Calculated results with some random noise added

According to approximate HSE06, Sr on Zr's site next to Sr on Zr's site in monoclinic ZrO2 (P21/c) (remark: the host may rearrange around Sr_Zr–Sr_Zr(-2)) has a trap level E$_{t}$ − E$_{v}$ (4-/2-) of 2.21 eV.
At the approximate HSE06 level, a Ti$_{\mathrm{Hf}}$-Lu$_{\mathrm{Hf}}$ pair in monoclinic hafnium oxide (P2$_{1}$/c, No. 14) shows a complex binding energy (positive if bound) for (Lu$_{\mathrm{Hf}}$–Ti$_{\mathrm{Hf}}$)′′′ formed from Lu$_{\mathrm{Hf}}$′ + Ti$_{\mathrm{Hf}}$′′ of 0.29 eV.
At the approximate r2SCAN level, Cd migration by the vacancy mechanism in ZnTe (F-43m) (zinc-blende, on Zn's site, paired with a vacancy of Zn, charge -2) shows a three-dimensional migration energy of 1.87 eV.
According to approximate HSE06, In on Ga's site next to a vacancy of As in zinc-blende GaAs (F-43m) (remark: v_As can rearrange into a lower defect) has a complex binding energy (positive if bound) for (In$_{\mathrm{Ga}}$–V$_{\mathrm{As}}$)′′ formed from In$_{\mathrm{Ga}}^{×}$ + V$_{\mathrm{As}}$′ + e⁻ of 0.78 eV.
At the approximate HSE06 level, an Y$_{\mathrm{Zr}}$-Ga$_{\mathrm{Hf}}$ pair in ordered Hf$_{0.5}$Zr$_{0.5}$O$_{2}$ (Pc, No. 7) (an ordered alloy) (remark: the host may rearrange around Ga_Hf–Y_Zr(+2); the host may rearrange around Ga_Hf–Y_Zr(+1)) shows a trap level E$_{t}$ − E$_{v}$ (+/2+) of 0.35 eV.
According to approximate HSE06, a Si$_{\mathrm{Ga}}$-Mg$_{\mathrm{Ga}}$ pair in monoclinic gallium oxide has a complex binding energy (positive if bound) for (Mg$_{\mathrm{Ga}}$–Si$_{\mathrm{Ga}}$)$^{×}$ formed from Mg$_{\mathrm{Ga}}$′ + Si$_{\mathrm{Ga}}^{•}$ of 0.72 eV.
At the approximate HSE06 level, a V$_{\mathrm{O}}$-La$_{\mathrm{Al}}$ pair in alpha-alumina shows a complex binding energy (positive if bound) for (La$_{\mathrm{Al}}$–V$_{\mathrm{O}}$)$^{×}$ formed from La$_{\mathrm{Al}}^{×}$ + V$_{\mathrm{O}}^{×}$ of 0.99 eV.
At the approximate HSE06 level, a V$_{\mathrm{As}}$-Be$_{\mathrm{Ga}}$ pair in CuAu-I ordered In$_{0.5}$Ga$_{0.5}$As (an ordered alloy) shows a complex binding energy (positive if bound) for (Be$_{\mathrm{Ga}}$–V$_{\mathrm{As}}$)$^{×}$ formed from Be$_{\mathrm{Ga}}$′ + V$_{\mathrm{As}}^{•}$ of 0.04 eV.